Estimates for ideal, clean interfaces

compound; functional; remark; W_sep [J/m^2]
CsCl-type HoHg(110)/monoclinic ZrSe3(001) stack; ML-r2SCAN+rVV10; this method failed a lab check: work of separation; 1.99
rhombohedral MgPdF6(01-12)/monoclinic MgV2O6(001) stack; ML-r2SCAN+rVV10; -; 0.41
tetragonal MnPd(001)/marcasite-type CuSe2(101) stack; ML-r2SCAN+rVV10; -; 3.07
fcc Ag(111)/cubic Co2MnSi(211) stack; ML-r2SCAN+rVV10; -; 2.61
I4/m Nb4N5(001) on P42/mnm MgF2(100); ML-r2SCAN+rVV10; this method failed a lab check: work of separation; 1.04
MoSi2-type TaNi2(001)/antifluorite Rh2P(110) stack; ML-r2SCAN+rVV10; -; 3.77
trigonal Ta2C(0001)/tetragonal ZnSnP2(101) stack; ML-r2SCAN+rVV10; this method failed a lab check: work of separation; 3.11
P63/mmc Ti(0001) on I4/mmm Ba2ZrS4(001); ML-r2SCAN+rVV10; this method failed a lab check: work of separation; 1.76
cubic DyH2(111)/orthorhombic Nb2C(201) stack; ML-r2SCAN+rVV10; -; 2.5
cubic TiRu(111)/orthorhombic VB(010) stack; ML-r2SCAN+rVV10; -; 4.77
orthorhombic Ag3Sn(021)/bcc Mo(110) stack; ML-r2SCAN+rVV10; -; 2.99
WC-type MoP(10-11)/monoclinic CuAl(10-1) stack; ML-r2SCAN+rVV10; -; 3.39
Ga(010) on V2O5(001) (shcherbinaite structure); ML-r2SCAN+rVV10; this method failed a lab check: a work of adhesion's change between two substrates; 0.99
cubic TaN(100)/cubic MgPd(100) stack; ML-r2SCAN+rVV10; -; 2.81
orthorhombic TiGe2(010)/orthorhombic SrCO3(100) stack; ML-r2SCAN+rVV10; this method failed a lab check: work of separation; 0.87
tetragonal MgF2(110)/cubic MgSe2(110) stack; ML-r2SCAN+rVV10; -; 1.09